| formula | space group | theory | predicted onset energy in excess of the band gap Eg [eV] |
|---|---|---|---|
| Al2HgOTe3 | P1, #1 | ML-r2SCAN+rVV10 shifted to the HSE06 gap | 0.182 |